Learned estimates of DFT results for materials that may not exist (not first-principles results).

Calculations on a-Ge8Sb13Te67S12 with ML-r2SCAN+D3 (remark: a learned potential made the glass) yield an energy of formation (E_form) of 0.02 eV/atom.